Machine-learning estimates, not calculations

At the estimated r2SCAN+rVV10 level, HoTe(100) grown on PtSi(011) shows an ideal work of separation of 1.63 J/m^2.
At the estimated r2SCAN+rVV10 level, PdHg(101) grown on cubic CuI(100) (remark: this method failed a lab check: work of separation) shows an ideal work of separation of 0.69 J/m^2.
At the estimated r2SCAN+rVV10 level, Bi2Te2Se(0001) grown on Si(111) shows an ideal work of separation of 0.91 J/m^2.
According to estimated r2SCAN+rVV10, R-3m Bi(01-12) on R-3m PdCoO2(0001) has an ideal work of separation of 3.18 J/m^2.
At the estimated r2SCAN+rVV10 level, MnAl(001) grown on NbGe2(0001) shows an ideal work of separation of 3.67 J/m^2.
At the estimated r2SCAN+rVV10 level, P63/mmc Hf2S(0001) on Pm-3m LaZn(111) shows an ideal work of separation of 2.65 J/m^2.
According to estimated r2SCAN+rVV10, Li(110) on ZrO2(100) (polar orthorhombic hafnia structure) (remark: this method failed a lab check: a work of adhesion's change between two substrates) has an ideal work of separation of 1.57 J/m^2.
According to estimated r2SCAN+rVV10, Fe(110) grown on PdCoO2(0001) has an ideal work of separation of 5.08 J/m^2.
At the estimated r2SCAN+rVV10 level, Ni3N(10-11) grown on TaO2(110) shows an ideal work of separation of 2.38 J/m^2.
At the estimated r2SCAN+rVV10 level, Cu(001) on ZrC(001) (rock salt structure) (remark: this method has passed no lab check, and failed one on pairs that react) shows an ideal work of separation of 2.45 J/m^2.
At the estimated r2SCAN+rVV10 level, Al(111) grown on TaAs(103) shows an ideal work of separation of 1.57 J/m^2.
At the estimated r2SCAN+rVV10 level, R-3m TlSbTe2(0001) on C2/m Ga4GeO8(20-1) shows an ideal work of separation of 0.39 J/m^2.